Machine-learning estimates, not calculations

At the surrogate r2SCAN+rVV10 level, Cmcm InI(010) on Fm-3m ZrO2(110) shows an interface separation energy of 0.67 J/m^2. According to surrogate r2SCAN+rVV10, the Cu (110)/Lu2WO6 (001) interface (remark: this method failed a lab check: work of separation) has an interface separation energy of 1.55 J/m^2. According to surrogate r2SCAN+rVV10, Re(0001) on LaGaO3(100) (orthorhombic perovskite structure) (remark: this method failed a lab check: a work of adhesion's change between two substrates) has a work of interfacial separation per unit area of 1.76 J/m^2. At the surrogate r2SCAN+rVV10 level, the CrN (100)/VFeSb (100) interface shows an interface separation energy of 1.88 J/m^2.